Machine-learning estimates for known or invented materials (not calculations)

ML-r2SCAN gives tetragonal CuZrSiSb (No. 129) a stiffness matrix element C11 of 211 GPa.

ML-r²SCAN+rVV10 and r²SCAN predicts that tetragonal Ga8Rb6Sb7P3 (No. 115) has a stiffness matrix element C11 of 75 GPa.

ML-r2SCAN gives Mg2GeSiN4 (Pc) a stiffness matrix element C11 of 316 GPa.

ML-r²SCAN+U gives triclinic BaMgCoP2O8 (No. 2) a stiffness matrix element C11 of 133 GPa.

ML-r2SCAN gives tetragonal Ru2Ti3 (No. 123) a stiffness matrix element C11 of 375 GPa.

ML-r2SCAN predicts that rhombohedral Au18Ga4Al9La8 (No. 160) has a stiffness matrix element C11 of 151 GPa.

ML-r2SCAN predicts that tetragonal Al2Rh3Hf (No. 123) has a stiffness matrix element C11 of 339 GPa.

ML-r²SCAN+U and HSE06 gives cubic MnMgB4S8 (No. 216) a stiffness matrix element C11 of 140 GPa.